{"compound": "SnC5Si4", "space_group": "I-4", "system": "temperature: 300", "method": "ML-r2SCAN", "r2SCAN-BTE orientationally averaged lattice thermal conductivity at 300 K in the isotopically pure limit [W/(m·K)]": 153}
{"compound": "BaBiBS4", "space_group": "C2/m", "system": "point defect Cr_Bi", "method": "ML-r²SCAN with HSE06 band edges", "remark": "further charges may be stable", "acceptor ionization energy (0/-1) [eV]": 1.68}
{"compound": "amorphous SbTeSe (atomic ratio Sb:Te:Se = 37:26:37)", "method": "ML-r²SCAN with HSE06's shift", "remark": "a learned potential made the glass; this method failed a lab check", "estimated optical band gap (Tauc) [eV]": 0.97}
{"compound": "BiSbSe2S", "space_group": "I41/amd", "method": "ML-HSE06", "optical permittivity ε_opt": 21.4}